ML estimates for possibly hypothetical materials

| Formula | Symmetry | Method | d ln M/d ln V |
|---|---|---|---|
| cubic AlV₄La₈ | F-43m | ML-r²SCAN | 1.31 |
| tetragonal Ti₂CrSe₄S₂ | P-42m | ML-r2SCAN+rVV10 | 0.38 |
| tetragonal YMo₂Ga₄ | I4/mmm | ML-r²SCAN | 3.86 |
| monoclinic La₈RuAg₂ | C2/m | ML-r²SCAN | 3.67 |
| triclinic Mg₃CrO₆ | P1 | ML-r2SCAN+U | 0.45 |
| tetragonal TiMn₂Rh₃ | P4/mmm | ML-r²SCAN | 0.40 |
| triclinic BaCu₂(PO₄)₂ | P-1 | ML-r²SCAN | 0.04 |
| orthorhombic La₃MnB₇ | Cmcm | ML-r²SCAN | 2.16 |
| tetragonal B₄TaCo₅ | P4/mmm | ML-r²SCAN | 4.26 |
| orthorhombic NbMnRhPt | Pmmm | ML-r²SCAN | 1.18 |
| SrScRuO6 | P-31c | ML-r²SCAN | 0.14 |
| CaCuSn | Pnma | ML-r²SCAN | 0.31 |
| tetragonal CoNi₂Cu₃ | P4/mmm | ML-r²SCAN | 0.67 |
| cubic MgMo₂Se₄ | Fd-3m | ML-r2SCAN+U | 0.44 |
| cubic Sr₂NiTeO₆ | Fm-3m | ML-r2SCAN+U | 0.01 |
| tetragonal LaIrZnIn₂ | P4/mmm | ML-r²SCAN | 1.80 |
| trigonal V₆W₃Mo | P-3 | ML-r²SCAN | 11.01 |
| ScNiPt | P-62m | ML-r²SCAN | 3.73 |
| tetragonal CeMnSiGe₆P₄ | P4bm | ML-r²SCAN | 1.30 |
| tetragonal NiPt₅Cu₂ | I4/mmm | ML-r²SCAN | 1.08 |
| Ni5As2H6O13 | R3m | ML-r2SCAN+U | -0.01 |
| tetragonal Ba₂CoScAsO₃ | P4/nmm | ML-r²SCAN | 0.93 |
| monoclinic B₂F₈Cl₃MnN | P2₁/c | ML-r2SCAN+rVV10 | 0.05 |
| orthorhombic Sr₆Mn₃RuO₁₄ | Amm2 | ML-r2SCAN+U | 0.42 |
| cubic Cu₆CoGeSe₈ | F-43m | ML-r²SCAN | 0.82 |
| orthorhombic Co₁₃Cu₂ | Pmma | ML-r²SCAN | 0.45 |
| monoclinic Mg₁₅CrCu₃Cl₃₉ | Cm | ML-r2SCAN+U+rVV10 | 0.07 |
| rhombohedral Cu₃Al₄ | R-3m | ML-r²SCAN | 0.93 |
| triclinic MnAl₂TeO₃ | P1 | ML-r²SCAN | 0.10 |
| monoclinic MnV₃Cu₂TeO₁₃ | Pm | ML-r2SCAN+U | 0.14 |
| Mo3ZnAl2 | P2/m | ML-r²SCAN | 4.77 |
| cubic Ba₆Fe₂O | Fm-3m | ML-r²SCAN | 0.34 |